Machine-learning estimates, not calculations

Pm-3m CoAl(110) deposited on I4/mmm Pt2Si(112) | surrogate r²SCAN+rVV10 | W_sep: 4.22 J/m2
P4/mmm FePt(101) deposited on P21/m MoTe2(001) | surrogate r²SCAN+rVV10 | W_sep: 1.21 J/m2
I-42d CuPN2(101) deposited on F-43m GaAs(110) | surrogate r²SCAN+rVV10 | W_sep: 1.16 J/m2
Fm-3m NdSb(100) deposited on P2/c ScNbO4(010) | surrogate r²SCAN+rVV10 (remark: this method failed a lab check: work of separation) | W_sep: 0.67 J/m2